These calculated values have been blurred a little, so none is exact

4H-SiC, Cl on C's site next to P on C's site by approximate HSE06 → ε(0/-1) referenced to the valence band edge 3.39 eV
wurtzite AlN (P63mc), Zr occupying one Al site with Zr at a site normally held by Al as its nearest neighbour by approximate HSE06 → defect-pair binding energy for Zr_Al(0) + Zr_Al(0) → Zr_Al–Zr_Al(0) 1.17 eV
monoclinic ZrO2, nearest-neighbor pair of Sr substituting for Zr and Ga replacing a Zr atom by approximate HSE06 → binding energy at E_F = mid-gap -0.17 eV
α-Al2O3, Zn on the Al sublattice with the Ga_Al substitutional defect as its nearest neighbour by approximate HSE06 → reaction energy gain for Ga_Al(0) + Zn_Al(-1) → Ga_Al–Zn_Al(-1) -0.08 eV
β-Ga2O3 (C2/m), Hf_Ga-Zn_Ga pair by approximate HSE06 → binding energy (positive if they attract) (between neutral defects) 3.23 eV
monoclinic HfO2 (P21/c), 1NN complex of the Sn_Hf substitutional defect with the Sc-on-Hf substitution by approximate HSE06 → E_C − ε(0/-1) 5.39 eV
Hf0.5Zr0.5O2 in hafnia's polar orthorhombic form, with Hf and Zr in alternate (001) planes, one Mg atom in place of a host Hf atom next to Ti substituting for Hf by approximate HSE06 (remark: the host may rearrange around Mg_Hf–Ti_Hf(+1)) → thermodynamic +1/0 level above the valence band 0.66 eV
hexagonal GaN, Ca-on-Ga substitution adjacent to a single Ga vacancy by approximate HSE06 (remark: Ca_Ga–v_Ga(+1) can rearrange into a lower defect; the host may rearrange around Ca_Ga–v_Ga(+1); the host may rearrange around Ca_Ga–v_Ga(0); Ca_Ga–v_Ga can rearrange into a lower defect) → (+1/0) level measured from the valence band maximum 0.94 eV
zinc-blende GaAs, Si on As's site next to a vacancy of Ga by approximate HSE06 (remark: Si_As–v_Ga can rearrange into a lower defect; v_Ga can rearrange into a lower defect) → pair binding energy at total charge -3 -0.51 eV
zircon-type HfSiO4, single La atom replacing Hf directly beside one P atom in place of a host Si atom by approximate HSE06 → binding energy of the pair in charge state +1 -0.28 eV